Learned estimates of DFT results (not simulated directly).

At the ML model of a dielectric-dependent hybrid + spin-orbit coupling level, YAl0.25Lu0.75O3/SrTiO3 on KTaO3(001) (remark: this method failed a lab check) shows a CBO (second layer relative to the first layer) of -2.98 eV.
At the ML model of a dielectric-dependent hybrid + spin-orbit coupling level, β-Al1.5Ga0.5O3/β-Al0.75In0.25GaO3 on β-Al0.5Ga1.5O3(010) (remark: this method failed a lab check) shows a CBO (second layer relative to the first layer) of -1.03 eV.
At the ML model of a dielectric-dependent hybrid + spin-orbit coupling level, CaHfO3/KTa0.5Nb0.5O3 on KTa0.25Nb0.75O3(001) (remark: this method failed a lab check) shows a CBO (second layer relative to the first layer) of -3.06 eV.
According to an ML model of a dielectric-dependent hybrid + spin-orbit coupling, the Ca0.5Pb0.5SnO3/K0.5Ag0.5NbO3 interface on SrTiO3(001) (remark: this method failed a lab check) has a CBO (second layer relative to the first layer) of -1.35 eV.
At the ML model of a dielectric-dependent hybrid + spin-orbit coupling level, β-Al0.75Ga1.25O3/β-In0.25Ga1.75O3 on β-Al0.25Ga1.75O3(001) (remark: this method failed a lab check) shows a CBO (second layer relative to the first layer) of -0.83 eV.
At the ML model of a dielectric-dependent hybrid + spin-orbit coupling level, the β-(Al0.625Ga0.375)2O3/β-Al0.5In0.5GaO3 interface on β-Ga2O3(001) (remark: this method failed a lab check) shows a CBO (second layer relative to the first layer) of -1.12 eV.
At the ML model of a dielectric-dependent hybrid + spin-orbit coupling level, the β-(In0.125Ga0.875)2O3/β-Al0.5In0.5GaO3 interface on β-Al0.75Ga1.25O3(010) (remark: this method failed a lab check) shows a CBO (second layer relative to the first layer) of 0.10 eV.
According to an ML model of a dielectric-dependent hybrid + spin-orbit coupling, the β-Al0.75In0.5Ga0.75O3/β-(Al0.625Ga0.375)2O3 interface on β-Al0.75Ga1.25O3(010) (remark: this method failed a lab check) has a CBO (second layer relative to the first layer) of 1.50 eV.
According to an ML model of a dielectric-dependent hybrid + spin-orbit coupling, the BaTiO3/Ba0.5Pb0.5TiO3 interface on Sr0.5Pb0.5Hf0.75Ti0.25O3(001) (remark: this method failed a lab check) has a CBO (second layer relative to the first layer) of -0.05 eV.
At the ML model of a dielectric-dependent hybrid + spin-orbit coupling level, Ba0.5Ca0.5Hf0.25Sn0.75O3/KTaO3 on KNbO3(001) (remark: this method failed a lab check) shows a CBO (second layer relative to the first layer) of -1.11 eV.
According to an ML model of a dielectric-dependent hybrid + spin-orbit coupling, the β-(In0.125Ga0.875)2O3/β-(Al0.75In0.25)2O3 interface on β-Sc2O3(001) (remark: this method failed a lab check) has a CBO (second layer relative to the first layer) of 0.99 eV.
At the ML model of a dielectric-dependent hybrid + spin-orbit coupling level, the Ba0.5Sr0.5Zr0.25Hf0.75O3/LaScO3 interface on SrTiO3(001) (remark: this method failed a lab check) shows a CBO (second layer relative to the first layer) of 0.90 eV.
At the ML model of a dielectric-dependent hybrid + spin-orbit coupling level, the PbZrO3/AgTaO3 interface on BiInO3(001) (remark: this method failed a lab check) shows a CBO (second layer relative to the first layer) of -0.52 eV.
According to an ML model of a dielectric-dependent hybrid + spin-orbit coupling, β-Al0.5In0.25Ga1.25O3/β-Al1.5Ga0.5O3 on β-Al1.25Ga0.75O3(010) (remark: this method failed a lab check) has a CBO (second layer relative to the first layer) of 1.41 eV.
According to an ML model of a dielectric-dependent hybrid + spin-orbit coupling, β-Ga2O3/β-Al0.75In0.5Ga0.75O3 on β-Al0.5In0.25Ga1.25O3(010) (remark: this method failed a lab check) has a CBO (second layer relative to the first layer) of -0.01 eV.
According to an ML model of a dielectric-dependent hybrid + spin-orbit coupling, the β-AlIn0.5Ga0.5O3/β-Al1.25In0.5Ga0.25O3 interface on β-Ga2O3(010) (remark: this method failed a lab check) has a CBO (second layer relative to the first layer) of 0.38 eV.